Calculated results with some random noise added

[approximate HSE] β-Ga2O3 (C2/m), Be on Ga's site next to Hf on Ga's site: E_b (positive if bound) for Fermi energy at mid-gap = 0.7 eV
[approximate HSE] beta-silicon nitride, P dopant on a Si site next to a Ti dopant on a Si site (remark: some electrons of P_Si–Ti_Si(-4) may be the host's own; P_Si–Ti_Si(-4) may not be converged; some electrons of P_Si–Ti_Si(-5) may be the host's own; P_Si–Ti_Si(-5) may not be converged): (-4/-5) level relative to the valence band maximum = 5.62 eV